Estimates, from a fitted model

Columns: ML-estimated transverse sound velocity [km/s]; ML-estimated bulk modulus [GPa]; ML-estimated volume per atom [Å³]; ML-estimated θ_D [kelvin]; ML-estimated melting point T_m [kelvins]
Cr12S: 3.8 170 11.99 540 1841
SiSbRh: 3.2 140 17.95 380 1457
Mn4O: 3.2 120 12.31 430 1586
BaNi2As1.9P0.1: 2.1 65 20.0 240 1418
LuNi0.9Co0.1Sb: 2.6 110 20.0 310 1704
Rb2Sb4Se7: 1.4 19 31.0 150 794
Ni3Te: 2.1 130 13.52 270 1298
LiCs2I3: 1.3 13 42.7 130 776
GaAs0.84P0.16: 3.0 77 22.2 350 1412
Zn2SeH2O5: 2.3 47 11.31 330 813
EuRh4O4: 2.7 210 12.29 360 1620
F2: 1.4 4.0 15.15 160 78.0
Zr3SiC2: 4.6 170 14.82 600 2744
SrFe2As0.96P1.04: 2.9 74 17.63 330 1595
SmSbPd (F-43m): 2.2 90 23.6 260 1735
Nd0.7Lu0.3: 1.6 37 32.5 170 1331
nitrogen pentachloride: 1.5 7.8 24.5 160 221
CaH4SeO6: 2.5 40 10.94 360 712
NiFe1.97Co0.03As2: 2.5 120 13.45 320 1182
ZnLaPd2Sb2: 2.0 90 21.7 240 1386